Surrogate-model predictions

Formula	Space group	System	Method	Remark	Result
diamond cubic Si	Fd-3m	interstitial Fe next to interstitial K	estimated HSE06	shallow levels aren't counted	(+1/+2) defect level above the top of the valence band 0.35 eV
monoclinic HfO2	P21/c	Lu on Hf's site next to N on O's site	ML-HSE06	shallow levels aren't counted	(+3/+4) defect level above the top of the valence band 0.73 eV